We study ZrSiPd, whose ML-estimated Debye temperature θ_D is 456 K. In addition, the ML-estimated Debye temperature of HfRh2 is 284 K. The ML-estimated characteristic Debye temperature of CaP2Pt2 is 225 kelvin. For comparison, Tm0.6Cr0.4 has an ML-estimated Debye temperature of 180 K.